Pmc21 ScAlN2(100) [wurtzite (11-20)] on Ia-3 Sc2O3(110); ML-r²SCAN+rVV10 (remark: this method failed a lab check); ideal work of separation (W_sep) 2.03 J/m^2
VB on AlGaN2(10-10); ML-r²SCAN with HSE06 band edges (remark: this method failed a lab check); n-type barrier height 1.68 eV